Estimates, from a fitted model

# ML-estimated bandgap [eV]; ML-estimated volume per atom [Å³]; ML-estimated Debye θ [K]; ML-estimated bulk modulus B [GPa]
TmTa0.75Nb0.25O4, 4.6 12.0 410 170
rhombohedral Mn₂.₇₆Mg₀.₂₄TeO₆ (space group R3̄), 2.8 11.9 450 140
LaLiS₂, 3.1 22 310 54
Na2In2SiS5.95Te0.05, 3.2 25 230 26
hexagonal GaSe₀.₇S₀.₃ (space group P6̄m2), 2.2 23 220 32
Cu₂Ti₂La₂Ba₂S₁₁, 1.1 22 300 63
K₇SbAs₄, 0.8 35 190 18
Mg₀.₉₂Fe₀.₀₈Zn₃Te₄, 2.3 29 210 46